To the reader: each result here is what a machine-learned model estimates the named functional would give, not a calculation or measurement. Some random noise has been added.

The predicted interfacial work of separation (both surfaces relaxed, impurity retained by the one that binds it more strongly) for Rh (001) on CaTiO3 (100) with H at an areal density of 11.1 nm^-2 where the two meet (remark: this method failed a lab check: a work of adhesion's change between two substrates), using ML-predicted r²SCAN+rVV10, is about 0.9 J/m².
Estimated interfacial work of separation (both surfaces relaxed, impurity retained by the one that binds it more strongly) for the Sn (100)-on-HfN (001) interface carrying Cr at an areal density of 7.1 nm^-2 (remark: not checked against measurements) (ML-predicted r2SCAN meta-GGA): about 2.72 J/m².
Within the ML-predicted r²SCAN+rVV10 approximation, the film-substrate work of separation (including relaxation, with the impurity remaining on the surface where it is more stable) for the NiAl (110)-on-YOF (0001) interface carrying F at a dose of 5.0e14 cm^-2 (remark: this method failed a lab check: a work of adhesion's change between two substrates) takes the value 0.86 J/m².
Turning to an overlayer of V (110) on TeO2 (101) with 8.1 atoms of Cl per square nanometre at the buried interface (remark: this method failed a lab check: a work of adhesion's change between two substrates), the ML-predicted r²SCAN+rVV10 film-substrate work of separation (including relaxation, with the impurity remaining on the surface where it is more stable) amounts to 1.9 J/m².
